Learned estimates of DFT results (not calculations)

amorphous Al64Ti32Si4 oxide; ML-r²SCAN (remark: a learned potential made the glass); formation energy per atom -3.07 eV atom⁻¹
amorphous Ga40Si26Sb12Te22 (at.%); ML-r2SCAN+D3 (remark: a learned potential made the glass); formation energy per atom -0.14 eV atom⁻¹
amorphous Si0.52La0.37Ta0.11O0.955N0.61; ML-r²SCAN (remark: a learned potential made the glass); formation energy per atom -2.47 eV atom⁻¹
amorphous Si70Sr19Y11 oxide; ML-r²SCAN (remark: a learned potential made the glass); formation energy per atom -3.11 eV atom⁻¹